Estimated by a model fitted to DFT

ML-estimated r2SCAN+rVV10 gives the Te$_2$O$_5$(001) [P2$_1$]/Si$_2$N$_2$O(110) [Cmc2$_1$] interface a work of separation of 2.55 J/m2.
ML-estimated r2SCAN+rVV10 gives the TiTc(100) [Pm$\bar{3}$m]/Ag(110) [Fm$\bar{3}$m] interface a work of separation of 2.87 J/m2.
ML-estimated r2SCAN+rVV10 predicts that the TaB$_2$(10$\bar{1}$2) [P6/mmm]/ZnP$_2$(001) [P4$_3$2$_1$2] interface (remark: this method failed a lab check: work of separation) has a work of separation of 1.99 J/m2.
ML-estimated r2SCAN+rVV10 predicts that the Ta$_2$C(01$\bar{1}$1) [P$\bar{3}$m1]/Rb$_2$S(110) [Fm$\bar{3}$m] interface (remark: this method failed a lab check: work of separation) has a work of separation of 1.2 J/m2.